Properties predicted by machine learning for known or invented materials (not first-principles results)

[ML-r²SCAN with HSE06 band edges] HfNi2Ga/β-Ga2O3(100) stack (remark: this method failed a lab check): n-type SBH = 0.08 eV
[ML-r²SCAN with HSE06 band edges] Sn/β-Ga2O3(-201) stack (remark: this method failed a lab check): n-type SBH = 0.55 eV